Source of all values: a machine-learned model estimating the named method's output, not calculations or measurements. Some random noise has been added.

We report the ML-predicted HSE06 binding energy of the added interstitial for an extra Mo atom between lattice sites trapped by the dopant-decorated vacancy InV in Ge (remark: all defects neutral) as 1.98 eV.
In this work, the work of separation (relaxed separated slabs minus the joined interface, per unit area, with the impurity on its preferred side) for Al-ended V2AlC(0001) (211 MAX structure) covered first with 1.86 ML of S and then with Bi(0001) (remark: not checked against measurements) at the ML-predicted r2SCAN level is about 0.1 J/m2.
If you need the bulk-to-interface segregation energy for Sb on the Ge sublattice at the boundary between Ge(001) and a film of Zn (remark: an idealized interface), ML-predicted r2SCAN gives -1.3 eV.
With the ML-predicted HSE06 functional, the interstitial-to-cluster binding energy for a single C3V defect in silicon with a single Co interstitial attached (remark: all defects neutral) works out to 2.12 eV.
The ML-predicted HSE06 neutral complex binding energy for an interstitial Cl atom and an extra Ru atom between lattice sites in adjacent positions in the bixbyite Sc2O3 lattice is 4.35 eV.
Estimated total association energy (energy released when the vacancy and all dopants come together, all species neutral) for the vacancy-centred P3AsV cluster in germanium (ML-predicted HSE06): 5.7 eV.
For Cu(111) on rock salt-type TiN(001) with 0.38 ML of B trapped beneath the film (remark: this method has passed no lab check, and failed one on pairs that react), we find the ML-predicted r2SCAN+rVV10 interfacial work of separation (both surfaces relaxed, impurity retained by the one that binds it more strongly) to be 3.18 J/m2.
The table lists the ML-predicted HSE06 full dissociation energy (cost of separating the cluster into a vacancy and individual dopants, all neutral) for the vacancy-centred Sn3BeV cluster in silicon as about 4.16 eV.
For reference, the ML-predicted HSE06 capture energy (drop in energy on adding one neutral interstitial to the neutral cluster) for one Ag atom in an interstitial position bound to a vacancy decorated with four Zn on adjacent substitutional sites in silicon is about 2.61 eV.
For the Pd2Ga/Si(110) heterointerface hosting the Mn interstitial (remark: an idealized interface), ML-predicted r2SCAN gives the segregation energy (final minus initial energy as the dopant leaves the semiconductor interior for the best interface site) as -2.0 eV.
At the ML-predicted HSE06 level, the binding energy (cost of moving the two defects far apart, all species neutral) for a defect pair in Si (Fd-3m) with a single Ta atom replacing Si next to interstitial N is 2.80 eV.
Note on the S_O substitutional defect and one Ta atom in an interstitial position on neighbouring sites in tetragonal SrTiO3 (remark: all defects neutral): defect-defect binding energy with ML-predicted HSE06 is 1.4 eV.
Based on ML-predicted HSE06, the defect binding energy (pair and separate parts all uncharged, positive means bound) for the 1NN complex of the Au_Zn substitutional defect with O at an interstitial site in zinc-blende ZnTe is estimated at 0.5 eV.
In ML-predicted r2SCAN, the interfacial segregation energy associated with Zn occupying one Si site at the junction of Lu3Si5 (AlB2 type with ordered vacancies) and Si(111) (remark: an idealized interface) is -1.4 eV.
The ML-predicted r2SCAN value of the segregation energy per atom (most stable interface position minus a position inside the semiconductor) for Bi on a host lattice site at the interface that Si(001) forms with amorphous SnO2 (remark: an idealized interface; a learned potential made the glass) is -1.0 eV.
In the ML-predicted r2SCAN+rVV10 description of the interface between Ru(0001) and CuAl2-type Ni2B(101) containing H at 1/3 monolayer coverage (remark: this method has passed no lab check, and failed one on pairs that react), the relaxed work of separation is about 4.5 J/m2.
The ML-predicted HSE06 value of the defect binding energy (pair and separate parts all uncharged, positive means bound) for substitutional Ge on the Sr site as a nearest neighbour of one Co atom in place of a host Sr atom in tetragonal SrTiO3 is about 0.8 eV.
Result for B at an interstitial site at the plane of contact between Cd and Si(111) (remark: an idealized interface), ML-predicted r2SCAN level, bulk-to-interface transfer energy (dopant energy at the best interface site minus that in the semiconductor): -2.1 eV.
